Machine-learning estimates, not calculations

Task: estimate the ML-predicted DFT-HSE06 result for a Zr–Cr defect pair (Zr_Hf–Cr_i) in monoclinic hafnium dioxide (P21/c, monoclinic) (remark: shallow levels aren't counted).
Answer: (-1/-2) thermodynamic transition level above the valence band edge 5.41 eV

Q: What does ML-DFT-HSE06 give for F on O's site next to Nb on Ge's site in rutile GeO2 (P42/mnm)?
A: The binding energy of the complex (energy released on pairing) for (F_O-Nb_Ge)•• formed from F_O• + Nb_Ge• is -0.4 eV.